Compound, Space group, Case, Theory, Remark, Result
La0.5Bi0.5ScO3/K0.5Ag0.5NbO3 on SrTiO3(001), -, -, an ML model of a dielectric-dependent hybrid with spin–orbit coupling, this method failed a lab check, conduction band discontinuity ΔE_c (positive if higher in K0.5Ag0.5NbO3) -1.72 eV
ordered Ga0.25In0.75N, "Pm, No. 6", point defect Sc_Ga, ML-r2SCAN with HSE06 band edges, further charges may be stable, acceptor ionization energy (0/-1) 2.00 eV
ScVIr2Sb2, "I-42d, No. 122", -, ML-r2SCAN, -, "isotopically pure average lattice thermal conductivity at 300 K (r2SCAN, BTE) 10.3 W/mK"
PtSi on diamond(111), -, -, ML-r2SCAN with HSE06 band edges, this method failed a lab check, n-type Schottky barrier 4.52 eV
Mg3AsN, "Pa-3, No. 205", -, ML-HSE06, -, clamped-ion dielectric permittivity ε(∞) 7.82
BaBi, "P4/nmm, No. 129", -, ML-r2SCAN+rVV10, -, estimated band gap 0.00 eV
AgSn2GaSe4, "I-42m, No. 121", point defect Ga_Sn, ML-r2SCAN+rVV10 with HSE06 band edges, further charges may be stable, (+1/0) level relative to the valence band maximum 0.38 eV
amorphous niobium zirconium boron magnesium oxynitride (Nb0.6Zr0.16B0.12Mg0.12O0.652N0.978), -, -, ML-r2SCAN, a learned potential made the glass, ε_s 26.9
Cs2Cd2(SO4)3, P213, -, ML-HSE06, -, clamped-ion dielectric permittivity ε(∞) 2.52
Pb3CrO6, "Cmc21, No. 36", -, ML-PBEsol, -, ΔE_f -1.45 eV atom⁻¹
(11-20)-oriented Si7Mo7O30 surface, "R-3, No. 148", from the bulk band edges, ML-HSE06, -, ionization potential 7.14 eV
CuAu(101)/BiOCl(001) (matlockite type) stack, -, -, ML-r2SCAN+rVV10 with HSE06 band edges, -, n-type Schottky barrier 0.08 eV
a-SiO2/a-HfO2 heterostructure with a ternary oxide interlayer of 50 cation% Ce and 50 cation% P, -, -, ML-r2SCAN, a learned potential made the glass; this method failed a lab check; the HfO2 is largely crystalline, ΔV_th -0.584 V
Y3IrIn5, P-62m, (20-21) surface, ML-r2SCAN, -, work function 3.84 eV
As in Ir at 550 K, -, -, ML-r2SCAN, -, GB segregation free energy -1.14 eV
Al4NiRu2, "I4/mmm, No. 139", -, ML-r2SCAN, -, shear elastic modulus 105 GPa